Pb3Sc4O12 (R3), (0001) surface, from the bulk band edges | ML-DFT-r2SCAN | ionization energy 7.06 eV
Si0.32Sb0.47S0.21 glass | ML-DFT-HSE06 (remark: a learned potential made the glass) | predicted gap without tail states 1.52 eV